Compound & Symmetry & Functional & Result \\
\hline
Y₃Se & R3̄m, No. 166 & ML-r²SCAN & plasma frequency 1.96 eV \\
Be₁₇Zn₂Co₂Ni₂ & Pmmn, No. 59 & ML-r²SCAN & formation energy -0.17 eV per atom \\